Predictions of a model fitted to DFT for materials that may not exist:

BiNiMo₂O₈ in P1 was studied in ML-r2SCAN meta-GGA, where its electronic permittivity equals 6.79.
amorphous Zr37Al24Hf20La19 oxynitride with 67% N was studied in ML-r²SCAN+rVV10 (remark: a learned potential made the glass), where its formation energy equals -2.23 eV/atom.
Within ML-r2SCAN meta-GGA, Sr₃FeVReO₉ in P3m1 is found to have a bulk modulus of 173 GPa.
amorphous 52.1Y₂O₃·18.8La₂O₃·29.1WO₃ was studied in ML-r²SCAN+rVV10 (remark: a learned potential made the glass), where its density equals 5.87 g/cm³.
Within ML-r²SCAN+rVV10, Y(0001)/B-terminated W₂B(001) (remark: this method failed a lab check) is found to have a work of separation of 3.62 J/m².
Within ML-r²SCAN+rVV10 with HSE06 band edges, tetragonal AlInP₂(112) [zincblende (110)] on rhombohedral RbLuSe₂(101̄1) is found to have a valence offset (film less substrate) of 0.17 eV.
Within ML-r²SCAN+rVV10 with HSE06 band edges, D019 Ti₃Al(0001) on top of rhombohedral KNdS₂(0001) (remark: this method failed a lab check; 4f levels left out) is found to have an electron barrier of 2.78 eV.
C₁₄H₁₀N₄ in P1̄ was studied in ML-r²SCAN+rVV10, where its hole mass equals 5.2 m_e.